# ML estimates for materials that may not exist (not simulated directly)

When Fe4Mg3 (#139) is calculated with ML-DFT-r2SCAN, the Poisson ratio is 0.271.
We ran ML-DFT-r2SCAN on MgB2C2 (#64) and found that its Poisson ratio is 0.219.